Estimated by a model fitted to DFT

{"compound": "Mo(110)/HfH2(101)", "method": "surrogate r²SCAN+rVV10", "work of separation [J/m2]": 3.62}